# ML estimates for possibly hypothetical materials (not simulated directly)

| Crystal | Symmetry | Method | Remark | Result |
|---|---|---|---|---|
| amorphous B49Co51 at 2.279 g/cm³ | - | ML-r²SCAN+rVV10 | a learned potential made the glass | Young's modulus 252 GPa |
| Al31GdO16Se32 | P1 | ML-HSE06 | - | estimated band gap 2.99 eV |